Estimates, from a fitted model

For each compound: ML-estimated band gap [eV]; ML-estimated temperature of fusion [K]; ML-estimated bulk modulus [GPa]
Cu0.135Ag0.015Bi2Se3 [R-3m], 0.60 959 40.9
LiSb(PS₃)₂, 2.4 769 20.7
Zn₀.₃Ni₀.₇Sb₂O₆, 2.8 1650 185
Rb5Li6(InO2)11, 3.7 1680 94
InSb₁.₈₄Bi₀.₁₆Se₄Br [C2/m, No. 12], 1.3 864 29.8
Ba₂Na₆LiNb₅O₁₈, 3.8 1341 78
Ba₅Si₃Ag₆Te₁₄, 1.4 1192 32.2
Li0.2Ni0.8O, 3.4 2009 170
KAlP₀.₈V₃.₂O₁₂, 2.6 1218 50
Cu₃NaS₂ [I4₁32, No. 214], 1.4 1087 56
Pr₄Ti₉Si₄O₃₀, 3.4 1827 143
Mg₃ZnSe₄, 3.7 1611 54
CsCoCdS₃, 1.7 1152 27.8
K2.4Na0.6Ta2AsS11, 2.2 925 20.9
Ca₃.₁Gd₀.₉Bi₃, 0.29 1578 41.2
Na3TeClO4 [P4/nmm], 4.0 1122 38.0